# ML estimates for possibly hypothetical materials

Q: What does ML-r2SCAN give for a (310)-oriented surface of Bi2O2(SO4) [C2/c]?
A: The surface energy is 0.45 J/m².

Q: What does ML-r2SCAN give for Ac2RuOsO8 [C2/c]?
A: The energy of formation is -2.30 eV per atom.

Q: What does ML-r2SCAN+rVV10 give for SrCaHgAs2 [Cmc2_1]?
A: The estimated band gap is 0.54 eV.

Task: estimate the ML-r2SCAN result for La4NiGa [P2_1/m].
Answer: plasma frequency 2.19 eV

Q: What does ML-r2SCAN give for CNGS(20-21) surface [P321]?
A: The surface energy is 1.15 J/m².

Q: What does ML-r2SCAN give for PbScO2(BrO3) [Cm]?
A: The static permittivity is 18.2.

Q: What does ML-r2SCAN with HSE06 band edges give for the point defect F_Te in zinc telluride (at the chemical potential limit most favorable to the defect) (remark: further charges may be stable)?
A: The formation energy with Fermi level in mid gap is 1.92 eV.

Q: What does ML-HSE06 give for lutetium pyrogermanate(100) surface [Cmc2_1] (from the bulk band edges)?
A: The ionization potential is 8.18 eV.

Task: estimate the ML-r2SCAN result for Au and Ag on each other's sites in AgAu [P4/mmm] (charge: 0).
Answer: energy to exchange two nearby atoms 0.29 eV

Q: What does ML-r2SCAN give for the (112) surface of Hf3Te [Cmcm]?
A: The work function is 3.71 eV.

Q: What does ML-r2SCAN give for Ni4ZnO3 [P2]?
A: The energy of formation is -0.78 eV per atom.

Task: estimate the ML-r2SCAN+rVV10 result for AgLi2AsSe4(010) surface [Pmn2_1].
Answer: ionization potential 5.72 eV

Task: estimate the ML-r2SCAN result for the interface between Gd3Si5 and ZnO(000-1).
Answer: interface energy -3.69 J/m²

Q: What does ML-DD-RSH-CAM give for the point defect Va_Se in NaScSe2 [P-4c2] (remark: further charges may be stable)?
A: The transition level above valence band (+1/0) is 2.32 eV.

Q: What does ML-r2SCAN+rVV10 give for Ti3VReNiO(112) surface [I4_1md]?
A: The work function is 3.75 eV.

Q: What does ML-r2SCAN+rVV10 give for Pb3Ta2Se3(10-11) surface [R-3]?
A: The surface energy is 0.51 J/m².